Estimates, from a fitted model

# ML-estimated formation enthalpy [eV/atom]
lanthanum manganese oxide (La2MnO3) (Immm, orthorhombic), -3.1
vanadium titanium carbide (V0.98Ti0.02C), -0.54
Cu0.92Co2.07S3.88Te0.12, -0.50
Pr2Hf15Ge8Ni3, -0.71
CuF3, -1.6
Ga2Os intermetallic, -0.25
Ge2MoO5, -1.8
zinc nitride (Zn2N6), 0.43
H2SnI2, -0.18
scandium iron fluoride (Sc3Fe2F13), -3.6
Na2SeSF4, -2.0
erbium gallium oxide (ErGaO3), -3.1
Hf5Pb3 intermetallic, -0.36
Zr2Li4CsAsF16, -3.4
zinc indium oxide (Zn0.4In1.6O3), -1.9
gallium copper oxide (Ga2CuO4), -1.9
barium gallium oxide (BaGa12O19), -2.3
La2Fe9Cl, -0.21
calcium oxide (CaO6), -0.8
HfSr11Te3O22, -2.8
BaAg2TeRuF6, -2.0
holmium yttrium oxide (Ho3Y13O24), -3.9
CBrO, -0.46
DyIAl, -1.0
SrB, -0.22
Li12Hf2W3O19, -2.6
CePt2, -1.1
ScFe intermetallic, -0.16
silver selenide (AgSe2), -0.08
IrIn (Pm-3m), -0.19
YEr3 intermetallic, -0.09
manganese chromium nitride (Mn2.85Cr0.15N1.95), -0.44